Machine-learning estimates, not calculations

surrogate HSE06 run on Al2O3, interstitial S, q = 0, corundum finished: long-range migration barrier = 1.51 eV
estimated r2SCAN run on AlN, Ti on interstitial sites, q = +1, wurtzite finished: migration energy = 2.1 eV
ML-estimated HSE06 run on GaAs, Li substituting Ga and migrating via a Ga vacancy [-5], zinc-blende finished: long-range migration barrier = 1.77 eV
surrogate HSE06 run on CdTe (space group F-43m), W hopping via vacancies, zinc-blende, on Cd's site, paired with a vacancy of Cd, charge +2 finished: migration energy = 1.87 eV